Estimated by a model fitted to DFT

estimated r²SCAN+rVV10 predicts that Fm-3m Ir(100) on F-43m InAs(110) (remark: this method failed a lab check: work of separation) has a W_sep of 3.18 J m-2. estimated r²SCAN+rVV10 gives the Nb(110)–CoSi2(111) interface (remark: this method has passed no lab check, and failed one on pairs that react) a W_sep of 4.07 J m-2. estimated r²SCAN+rVV10 predicts that L12 ScRh3(100)/rhombohedral LiCoO2(10-14) (remark: this method failed a lab check: work of separation) has a W_sep of 3.17 J m-2. estimated r²SCAN+rVV10 gives tetragonal Ni3P(110)/trigonal Ag2BaS2(10-11) (remark: this method failed a lab check: work of separation) a W_sep of 1.05 J m-2. estimated r²SCAN+rVV10 predicts that CsCl-type YAg(111)/body-centered cubic W(110) has a W_sep of 3.08 J m-2. estimated r²SCAN+rVV10 gives Fm-3m GeTe(100) on Pm-3m KZnF3(100) a W_sep of 0.54 J m-2. estimated r²SCAN+rVV10 predicts that P6/mmm LaCu2(10-11) on Fm-3m NaCl(110) (remark: this method failed a lab check: work of separation) has a W_sep of 0.61 J m-2. estimated r²SCAN+rVV10 gives wurtzite-stannite Cu2HgSiSe4(010)/orthorhombic AgCuS(100) a W_sep of 0.5 J m-2.